Estimates from a network trained on simulations for real and hypothetical materials:

[ML-r2SCAN+rVV10 with HSE06 band edges] CdInAsTe (#160), Zn_{Te} defect, defect formation energy minimized over growth conditions (remark: further charges may be stable): energy of defect formation with the Fermi level at the gap centre = 1.66 eV
[ML-r2SCAN+rVV10 with HSE06 band edges] ordered In0.75Al0.25Sb (#215), Be_{In} defect, defect formation energy minimized over growth conditions (remark: further charges may be stable): energy of defect formation with the Fermi level at the gap centre = 0.27 eV
[an ML model of the study of a defect (r2SCAN, against HSE06's band edges)] Sr9Sn3O2 (#164), Al_{i} defect (remark: further charges may be stable): ΔHf of the defect at EF = E_VBM + Eg/2 in its most favorable growth limit = 2.66 eV
[ML-r2SCAN+rVV10 with HSE06 band edges] SrMgBiF (#129), Bi_{F} defect, defect formation energy minimized over growth conditions (remark: further charges may be stable): energy of defect formation with the Fermi level at the gap centre = 3.83 eV
[ML-r2SCAN with HSE06 band edges] Sr5V3O12F (P63/m), interstitial Cu, in the growth that favours it most (remark: further charges may be stable): energy of defect formation with the Fermi level at the gap centre = 1.16 eV
[ML-r2SCAN with HSE06 band edges] Ba2LaBiO6 (#12), Ni_{Bi} defect, defect formation energy minimized over growth conditions (remark: further charges may be stable): energy of defect formation with the Fermi level at the gap centre = 1.70 eV
[ML-r2SCAN with HSE06 band edges] AgZn2InS4 (#121), Li_{Zn} defect, defect formation energy minimized over growth conditions (remark: further charges may be stable): energy of defect formation with the Fermi level at the gap centre = 0.14 eV
[ML-r2SCAN with HSE06 band edges] Ag2HgGeS4 (Pc), Li on Hg's site, in the growth that favours it most (remark: further charges may be stable): energy of defect formation with the Fermi level at the gap centre = 0.15 eV
[ML-r2SCAN with HSE06 band edges] Sr8Ca7CuO16 (#69), Ca_{Cu} defect, defect formation energy minimized over growth conditions (remark: further charges may be stable): energy of defect formation with the Fermi level at the gap centre = 0.60 eV
[an ML model of the study of a defect (r2SCAN+rVV10, against HSE06's band edges)] Ag2MgSiTe4 (#82), Ni_{i} defect (remark: further charges may be stable): ΔHf of the defect at EF = E_VBM + Eg/2 in its most favorable growth limit = 1.64 eV
[ML-r2SCAN with HSE06 band edges] Sr2ThSi8O20 (#97), Na_{i} defect, defect formation energy minimized over growth conditions (remark: further charges may be stable): energy of defect formation with the Fermi level at the gap centre = -0.55 eV
[an ML model of the study of a defect (r2SCAN+rVV10, against HSE06's band edges)] Ag2SnTe2Se (#36), Na_{i} defect (remark: further charges may be stable): ΔHf of the defect at EF = E_VBM + Eg/2 in its most favorable growth limit = 0.68 eV
[an ML model of the study of a defect (r2SCAN, against HSE06's band edges)] La3TaO7 (#63), Y_{Ta} defect (remark: further charges may be stable): ΔHf of the defect at EF = E_VBM + Eg/2 in its most favorable growth limit = -0.77 eV
[ML-r2SCAN with HSE06 band edges] YInN2 (R-3m), N vacancy, in the growth that favours it most (remark: further charges may be stable): energy of defect formation with the Fermi level at the gap centre = 1.28 eV
[ML-r2SCAN with HSE06 band edges] CaGa2Si2O8 (C2/c), interstitial O, in the growth that favours it most (remark: further charges may be stable): energy of defect formation with the Fermi level at the gap centre = 2.85 eV
[ML-r2SCAN with HSE06 band edges] BeSeO4 (#82), Mo_{Be} defect, defect formation energy minimized over growth conditions (remark: further charges may be stable): energy of defect formation with the Fermi level at the gap centre = 3.49 eV